ML-r2SCAN with HSE06's shift gives amorphous aluminum boron calcium silicon oxide (B/(Al+B+Ca+Si) = 0.35, Ca/(Al+B+Ca+Si) = 0.18, Si/(Al+B+Ca+Si) = 0.09) (remark: a learned potential made the glass; this method failed a lab check) an estimated Tauc band gap of 6.60 eV.
ML-r2SCAN with HSE06's shift gives amorphous zirconium aluminum titanium oxide (Al/(Zr+Al+Ti) = 0.17, Ti/(Zr+Al+Ti) = 0.14) (remark: a learned potential made the glass; this method failed a lab check) an estimated Tauc band gap of 4.48 eV.